Machine-learning estimates, not calculations

According to ML-r2SCAN+rVV10, a film of TmAu(111) on zinc telluride (100) (remark: this method failed a lab check: work of separation) has a work of separation of 1.77 J/m².
According to ML-r2SCAN+rVV10, a film of SrGa4(112) on HfPdSn(100) (remark: this method failed a lab check: work of separation) has a work of separation of 2.22 J/m².
According to ML-r2SCAN+rVV10, a film of Pd2Ge(10-10) on scandium monosilicide (010) has a work of separation of 2.88 J/m².
According to ML-r2SCAN+rVV10, a film of technetium(10-10) on Ru4Si3(001) has a work of separation of 4.35 J/m².
At the ML-r2SCAN+rVV10 level, Pm-3m Pd3Sn(111) on R-3m YOF(0001) (remark: this method failed a lab check: work of separation) shows a work of separation of 0.41 J/m².
At the ML-r2SCAN+rVV10 level, a film of cobalt aluminate (111) on aluminum carbide (0001) shows a work of separation of 0.84 J/m².
According to ML-r2SCAN+rVV10, a film of trinickel diselenide (01-12) on platinum digermanide (110) has a work of separation of 1.36 J/m².
At the ML-r2SCAN+rVV10 level, a film of Hf3Te2(001) on nickel disilicide (110) shows a work of separation of 0.46 J/m².
According to ML-r2SCAN+rVV10, a film of molybdenum disilicide (001) on hafnium carbide (100) has a work of separation of 4.07 J/m².
At the ML-r2SCAN+rVV10 level, AgMg(110) on C-ended W2C(110) (ζ-Fe2N structure) (remark: this method has passed no lab check, and failed one on pairs that react) shows a work of separation of 2.18 J/m².
According to ML-r2SCAN+rVV10, a film of neodymium oxychloride (001) on BaMg2Sb2(0001) has a work of separation of 0.38 J/m².
According to ML-r2SCAN+rVV10, a film of tantalum(111) on niobium gallium carbide (0001) has a work of separation of 4.41 J/m².
According to ML-r2SCAN+rVV10, a film of triiron aluminide (111) on yttrium nitride (100) (remark: this method failed a lab check: work of separation) has a work of separation of 2.76 J/m².
According to ML-r2SCAN+rVV10, the lithium(110)/TiSi-terminated Mn5Si3-structured pentatitanium trisilicide (0001) interface (remark: this method has passed no lab check, and failed one on pairs that react) has a work of separation of 1.79 J/m².
According to ML-r2SCAN+rVV10, Fm-3m ThSe(100) on Fm-3m Pd(100) has a work of separation of 3.58 J/m².
At the ML-r2SCAN+rVV10 level, Fm-3m ZrN(100) on P63mc PbI2(0001) [4H polytype] (remark: this method failed a lab check: work of separation) shows a work of separation of 0.54 J/m².